formula	method	remark	formation energy [eV/atom]
amorphous SiO2-SrO (molar ratio 92:8)	ML-r²SCAN	a learned potential made the glass	-2.95
amorphous Ge0.39Sr0.37Ta0.24O0.88N0.58	ML-r²SCAN	a learned potential made the glass	-2.02
amorphous Si0.6Mg0.3Sc0.1O1.16N0.33	ML-r²SCAN	a learned potential made the glass	-2.54
amorphous SiO2-Sc2O3-Y2O3 (molar ratio 89.5:6.6:3.9)	ML-r²SCAN	a learned potential made the glass	-3.04
amorphous Si0.67Mg0.33O1.19N0.32	ML-r²SCAN	a learned potential made the glass	-2.48
amorphous Te46S30Ga20Si4	ML-r2SCAN+D3	a learned potential made the glass	-0.30
amorphous Ge8Si4Te69Se19	ML-r2SCAN+D3	a learned potential made the glass	0.04
amorphous Se61Ga23Si16	ML-r2SCAN+D3	a learned potential made the glass	-0.50